P₃BFe₂Se₁₂ has an ML-estimated bandgap of 2.1 eV.
Li₃P₄Pb₅NO₁₆ has an ML-estimated bandgap of 3.9 eV.
K1.4Cs0.6S has an ML-estimated bandgap of 2.8 eV.
Tb₂Rb₇BrCl₁₂ has an ML-estimated bandgap of 6.9 eV.
KBa₄B₃O₉ (space group P2/c, No. 13) has an ML-estimated bandgap of 5.0 eV.
Ba₃YAl₃O₉ has an ML-estimated bandgap of 6.0 eV.
YScGe2O7 (space group C2) has an ML-estimated bandgap of 5.6 eV.
Nd₀.₉₅La₀.₀₅Ge₆N₉ (space group Cmcm, No. 63) has an ML-estimated bandgap of 3.0 eV.